According to ML-HSE06, Se on In's site in NaHfMgInSe5 (P4/m) (remark: further charges may be stable) has an acceptor level (0/-) above E<sub>v</sub> of 0.84 eV.